- SrGa5Ag4Sn2 in #188: ML-r2SCAN αV/3 at room temperature 21.3 ×10⁻⁶ K⁻¹
- Ru9Ca7Sb8 in #225, (110) surface: ML-RPBE ΔE_S (RPBE) -2.49 eV
- Ta16W11Os5 in Im-3m: ML-r2SCAN shear modulus of elasticity 125 GPa
- ZnSb2 in Pna21: ML-r2SCAN+rVV10 enthalpy of formation -0.07 eV atom⁻¹